## Ca3Fe3GeZr2O14 [P321]
ML-r2SCAN+U results
hole eff. mass (ab plane): 11.8 m_e

## BaSr2Ti2O7 [I4/mmm, No. 139]
ML-DFT (r2SCAN) results
hole eff. mass (ab plane): 2.02 m_e

## Y16Hf15SiO56 [R-3m, No. 166]
ML-DFT (r2SCAN) results
hole eff. mass (ab plane): 2.50 m_e

## GaBiVO6 [P42nm]
ML-r2SCAN+U results
hole eff. mass (ab plane): 2.80 m_e

## Cs4BaPuMn2O8 [R-3m, No. 166]
ML-DFT (r2SCAN) results
hole eff. mass (ab plane): 11.8 m_e

## Na2CaPbBr6 [R3, No. 146]
ML-r2SCAN+rVV10 results
hole eff. mass (ab plane): 4.5 m_e

## Rb7NaTh7TaO16 [R-3m, No. 166]
ML-DFT (r2SCAN) results
hole eff. mass (ab plane): 1.70 m_e

## AgNaPtF6 [P312, No. 149]
ML-DFT (r2SCAN) results
hole eff. mass (ab plane): 8.7 m_e

## CsAs4F13 [I-4]
ML-DFT (r2SCAN) results
hole eff. mass (ab plane): 8.3 m_e

## SrMg2Be3SbH9 [P-3, No. 147]
ML-DFT (r2SCAN) results
hole eff. mass (ab plane): 1.11 m_e

## KHf2N3 [P6_3/mmc, No. 194]
ML-DFT (r2SCAN) results
hole eff. mass (ab plane): 0.54 m_e

## AgPdGaF6 [P4_2nm, No. 102]
ML-DFT (r2SCAN) results
hole eff. mass (ab plane): 13.2 m_e

## CaBiPS [R3m]
ML-r2SCAN+rVV10 results
hole eff. mass (ab plane): 0.51 m_e

## KTlAl2Cl8 [R-3, No. 148]
ML-r2SCAN+rVV10 results
hole eff. mass (ab plane): 6.9 m_e

## ordered K0.5Na0.5CaYF6 [P3, No. 143]
ML-r2SCAN+rVV10 results
hole eff. mass (ab plane): 22.1 m_e

## Sr2CaZnF8 [P4/mmm]
ML-DFT (r2SCAN) results
hole eff. mass (ab plane): 3.2 m_e

## Mn3Co2O8 [I-4, No. 82]
ML-r2SCAN+U results
hole eff. mass (ab plane): 5.9 m_e

## Rb4Y3AmGe4S12 [P-3]
ML-r2SCAN+rVV10 results
hole eff. mass (ab plane): 11.6 m_e

## CsAgMoBr6 [P312, No. 149]
ML-r2SCAN+U+rVV10 results
hole eff. mass (ab plane): 4.2 m_e

## WCrSi4 [P6_422, No. 181]
ML-DFT (r2SCAN) results
hole eff. mass (ab plane): 0.74 m_e

## KBa6Sn3BiO14 [P-3m1]
ML-DFT (r2SCAN) results
hole eff. mass (ab plane): 1.66 m_e

## LiCuMg3S4 [R3m, No. 160]
ML-DFT (r2SCAN) results
hole eff. mass (ab plane): 0.96 m_e

## Pa3KCu2O8 [P-3m1, No. 164]
ML-r2SCAN+U results
hole eff. mass (ab plane): 6.3 m_e

## TlV(SeO4)2 [P-3, No. 147]
ML-r2SCAN+U results
hole eff. mass (ab plane): 7.2 m_e